In place of calculations or measurements, all entries below give a machine-learned model's estimate of what the named method would yield. Some random noise has been added.

Evaluating the interfacial dopant segregation energy for the Mn_i defect at the interface between Zr5Ge3 and SiGe (001) (remark: an idealized interface) with ML-predicted r²SCAN gives -3.0 eV.
For Tl (0001) deposited over 2.9 atoms/nm² of C on Al-terminated AlB2 (0001) (remark: not checked against measurements), the ML-predicted r²SCAN work of separation (relaxed separated slabs minus the joined interface, per unit area, with the impurity on its preferred side) is 1.08 J/m2.
Next is the (Ti$_\text{Si}$ + Hf$_\text{i}$) complex in hafnon (hafnium silicate), where ML-predicted HSE puts the binding energy (positive if they attract) (between neutral defects) at 1.5 eV.
The ML-predicted HSE functional places the full dissociation energy (cost of separating the cluster into a vacancy and individual dopants, all neutral) for a vacancy with two Te and one Sn on neighbouring lattice sites in α-Ge at 5.7 eV.
The short answer is that the ML-predicted r²SCAN+rVV10 relaxed work of separation for a layer of Pd (001) on a substrate of β-silicon nitride-type Si3N4 (0001) with 4.0 atoms/nm² of Ti sandwiched between them (remark: this method failed its lab check) is 2.7 J/m2.
With exchange and correlation described by ML-predicted r²SCAN+rVV10, the interfacial work of separation (both surfaces relaxed, impurity retained by the one that binds it more strongly) for an overlayer of Mo (110) on Mo-terminated SrMoO3 (001) with O impurities at 6.4e14 cm⁻² at the buried interface (remark: this method has passed no lab check, and failed one on pairs that react) is 1.5 J/m2.
If ML-predicted r²SCAN is used for one Pd atom in an interstitial position sitting between the ScZn (relaxed from COD 1527719) film and the Si (001) surface (remark: an idealized interface), the resulting energy of segregation (dopant at the optimal interface site minus dopant in the semiconductor) is about -2.3 eV.
The ML-predicted r²SCAN number for the work of separation (relaxed, with the impurity staying on whichever surface gives the lower energy) of Rh (001) on LiNbO3 (11-20) with 8.6e14 Mg atoms per square centimetre between them (remark: not checked against measurements) is about 1.33 J/m2.
The interfacial segregation energy for a single Be atom replacing Si at the junction of Rh2Sn and Si (111) (remark: an idealized interface), according to ML-predicted r²SCAN, is -1.79 eV.
The work of adhesion (energy per area to part the interface into relaxed surfaces, leaving the impurity where the energy is lower) for LiNbO3 (11-20) covered first with O at an areal density of 4.9 nm^-2 and then with Cu (111) (remark: this method failed a lab check: a work of adhesion's change between two substrates), according to ML-predicted r²SCAN+rVV10, is 1.26 J/m2.
The ML-predicted HSE data give the binding energy of the complex for neutral pair from neutral constituents (isolated defects minus complex) for interstitial Na paired with interstitial Al in germanium (Ge) as 1.1 eV.
If you need the binding energy (positive if they attract) (between neutral defects) for a pair made of C incorporated on the Si sublattice and interstitial C in alpha-quartz SiO2, ML-predicted HSE gives about 1.7 eV.
